Learned estimates of DFT results for possibly hypothetical materials

- Ho₁₄Ag₇Pd₂Au₁₁ (space group C2/m): ML-r²SCAN (remark: 4f levels left out) estimated band-gap energy 0.00 eV
- Ni₅Mn₃ (space group Cmmm): ML-r²SCAN estimated band-gap energy 0.00 eV
- K₆Pb₂O₅ (space group P1̄): ML-r²SCAN estimated band-gap energy 2.44 eV
- Li₂SrTiO₄ (space group P4₁22): ML-r²SCAN estimated band-gap energy 4.06 eV
- Y₁₀Al₅V₃Fe₁₈ (space group C2/m): ML-r²SCAN estimated band-gap energy 0.00 eV
- Ca₂LaO₃ (space group R3̄m): ML-r²SCAN estimated band-gap energy 0.00 eV
- Ba₈Sr₂Sn₃Sb₃O₂₄ (space group Pm3̄m): ML-r²SCAN estimated band-gap energy 0.00 eV
- La₃Cu₃Ga (space group Cmcm): ML-r²SCAN estimated band-gap energy 0.00 eV